Machine-learning estimates, not calculations

At the ML-estimated r2SCAN+rVV10 level, the Cd(0001)/Al-terminated Nb<sub>2</sub>AlC(0001) interface (remark: this method has passed no lab check, and failed one on pairs that react) shows an ideal work of separation (W<sub>sep</sub>) of 1.83 J/m^2.

At the ML-estimated r2SCAN+rVV10 level, the NbSb2(20-1)/BaSnF6(10-10) interface (remark: this method failed a lab check: work of separation) shows a separation work of 0.31 J/m^2.

According to ML-estimated r2SCAN+rVV10, Rb<sub>2</sub>PtS<sub>2</sub>(001) on top of SnO<sub>2</sub>(110) has a separation work of 0.72 J/m^2.

According to ML-estimated r2SCAN+rVV10, RuB<sub>2</sub>(001) on top of Ba<sub>3</sub>P<sub>2</sub>O<sub>8</sub>(0001) (remark: this method failed a lab check: work of separation) has a separation work of 1.36 J/m^2.

According to ML-estimated r2SCAN+rVV10, NbSe<sub>2</sub>(0001) on top of CaAg(010) has a separation work of 1.89 J/m^2.

At the ML-estimated r2SCAN+rVV10 level, the Bi(0001)/SrO(001) interface (remark: this method failed a lab check: a work of adhesion's change between two substrates) shows an ideal work of separation (W<sub>sep</sub>) of 0.39 J/m^2.

According to ML-estimated r2SCAN+rVV10, NdSb(100) on top of NbAs(001) has a separation work of 2.36 J/m^2.

At the ML-estimated r2SCAN+rVV10 level, Y<sub>2</sub>BiO<sub>2</sub>(101) on top of RhTe(10-10) shows a separation work of 0.78 J/m^2.

According to ML-estimated r2SCAN+rVV10, Pm-3m NdB6(111) on R-3m LiRhO2(0001) (remark: this method failed a lab check: work of separation) has a separation work of 1.22 J/m^2.

At the ML-estimated r2SCAN+rVV10 level, Bi<sub>2</sub>Ir<sub>2</sub>O<sub>7</sub>(111) on top of YNbO<sub>4</sub>(22-1) (remark: this method failed a lab check: work of separation) shows a separation work of 1.6 J/m^2.

According to ML-estimated r2SCAN+rVV10, Fd-3m PrMg2(111) on Pmmn Ag3Sn(100) has a separation work of 1.98 J/m^2.

At the ML-estimated r2SCAN+rVV10 level, Cu3Au(111) on ScPO4(100) (zircon structure) (remark: this method failed a lab check: a work of adhesion's change between two substrates) shows an ideal work of separation (W<sub>sep</sub>) of 0.57 J/m^2.

According to ML-estimated r2SCAN+rVV10, Ccce AuSn4(010) on Pm-3m PrHg(111) has a separation work of 2.1 J/m^2.

According to ML-estimated r2SCAN+rVV10, cubic ZnS(110) on top of PtO<sub>2</sub>(010) has a separation work of 1.03 J/m^2.

At the ML-estimated r2SCAN+rVV10 level, I4/m Nb5Te4(110) on R-3m Sr3P2O8(01-12) (remark: this method failed a lab check: work of separation) shows a separation work of 0.68 J/m^2.

At the ML-estimated r2SCAN+rVV10 level, TiRu(110) on top of TiAl(110) shows a separation work of 3.99 J/m^2.

At the ML-estimated r2SCAN+rVV10 level, Nb<sub>2</sub>Se(100) on top of Hf<sub>2</sub>Ge(112) shows a separation work of 2.45 J/m^2.

At the ML-estimated r2SCAN+rVV10 level, C2/m TaAs2(20-1) on Fm-3m Ir2P(111) shows a separation work of 2.7 J/m^2.

At the ML-estimated r2SCAN+rVV10 level, the Al(001)/W<sub>2</sub>B(101) interface (remark: this method has passed no lab check, and failed one on pairs that react) shows an ideal work of separation (W<sub>sep</sub>) of 4.23 J/m^2.

At the ML-estimated r2SCAN+rVV10 level, P-4m2 Si3Ge(110) [diamond structure (100)] on Fd-3m Si(100) shows a separation work of 2.04 J/m^2.

At the ML-estimated r2SCAN+rVV10 level, MoSi<sub>2</sub>(001) on top of ZrCoBi(110) (remark: this method failed a lab check: work of separation) shows a separation work of 2.68 J/m^2.

At the ML-estimated r2SCAN+rVV10 level, I41/amd Mo2N(001) on Fdd2 Y3Ge5(010) shows a separation work of 2.17 J/m^2.

At the ML-estimated r2SCAN+rVV10 level, GaAs(111)A on top of BaMg<sub>2</sub>As<sub>2</sub>(0001) shows a separation work of 0.95 J/m^2.

According to ML-estimated r2SCAN+rVV10, Pnma SrNbO3(100) on Ia-3 La2O3(110) (remark: this method failed a lab check: work of separation) has a separation work of 1.4 J/m^2.

At the ML-estimated r2SCAN+rVV10 level, Fm-3m ScB12(110) on Fm-3m Yb(100) shows a separation work of 3.18 J/m^2.

According to ML-estimated r2SCAN+rVV10, WS<sub>2</sub>(0001) on top of GaP(110) has a separation work of 0.26 J/m^2.

According to ML-estimated r2SCAN+rVV10, Ir(110) on top of CuGaO<sub>2</sub>(01-12) (remark: this method failed a lab check: work of separation) has a separation work of 2.05 J/m^2.

At the ML-estimated r2SCAN+rVV10 level, cubic ZrO<sub>2</sub>(110) on top of CaSb<sub>2</sub>O<sub>6</sub>(10-12) shows a separation work of 1.83 J/m^2.

At the ML-estimated r2SCAN+rVV10 level, Co<sub>2</sub>FeAl(110) on top of WSi<sub>2</sub>(110) shows a separation work of 4.25 J/m^2.

At the ML-estimated r2SCAN+rVV10 level, CoB(001) on top of Os(10-11) shows a separation work of 5.45 J/m^2.

At the ML-estimated r2SCAN+rVV10 level, Ag(100) on top of NaBr(110) (remark: this method failed a lab check: work of separation) shows a separation work of 0.48 J/m^2.

At the ML-estimated r2SCAN+rVV10 level, HfB<sub>2</sub>(0001) on top of ThRh<sub>3</sub>(100) shows a separation work of 6.12 J/m^2.